Output of a DFT surrogate for known or invented materials (not simulated directly):

Compound	Symmetry	Case	Functional	Remark	Result
GeSi2O6	C2/c	F_O center, growth conditions most conducive to defect formation	ML-r2SCAN with HSE06 band edges	further charges may be stable	defect formation energy at mid-gap 1.1 eV
BiB2O4F	P32	K_B center, growth conditions most conducive to defect formation	ML-r2SCAN with HSE06 band edges	further charges may be stable	defect formation energy at mid-gap 3.6 eV
MgGeAs2	I-42d	C on Ge's site	an ML model of the study of a defect (r2SCAN, against HSE06's band edges)	further charges may be stable	defect formation energy E_f (E_F at midgap, most favorable chemical potentials) 2.4 eV
Ba2CaAl2P4	C2/m	K on Ba's site, in the growth that favours it most	ML-r2SCAN+rVV10 with HSE06 band edges	further charges may be stable	defect formation energy at mid-gap 0.3 eV
MgSi2O5	P-1	Si_Mg center, growth conditions most conducive to defect formation	ML-r2SCAN with HSE06 band edges	further charges may be stable	defect formation energy at mid-gap 2.0 eV
SrGaTaO5	C2/c	Sm_Ga center, growth conditions most conducive to defect formation	ML-r2SCAN with HSE06 band edges	further charges may be stable	defect formation energy at mid-gap 1.6 eV
HfS2	P-3m1	Al_Hf center, growth conditions most conducive to defect formation	ML-r2SCAN+rVV10 with HSE06 band edges	further charges may be stable	defect formation energy at mid-gap 0.8 eV
RbBS3	P21/c	F on S's site, in the growth that favours it most	ML-r2SCAN with HSE06 band edges	further charges may be stable	defect formation energy at mid-gap 1.1 eV
ordered ZnSnSb0.5P1.5	P2221	vanadium substituting for tin	an ML model of the study of a defect (r2SCAN+rVV10, against HSE06's band edges)	further charges may be stable	defect formation energy E_f (E_F at midgap, most favorable chemical potentials) 1.6 eV
PbSe	P63/mmc	As_Se center	an ML model of the study of a defect (r2SCAN+rVV10, against HSE06's band edges)	further charges may be stable	defect formation energy E_f (E_F at midgap, most favorable chemical potentials) 0.2 eV
CsAlSi3P4	P21/m	Ge_P center, growth conditions most conducive to defect formation	ML-r2SCAN+rVV10 with HSE06 band edges	further charges may be stable	defect formation energy at mid-gap 0.8 eV
As2S3	P-1	P_S center, growth conditions most conducive to defect formation	ML-r2SCAN+rVV10 with HSE06 band edges	further charges may be stable	defect formation energy at mid-gap 1.8 eV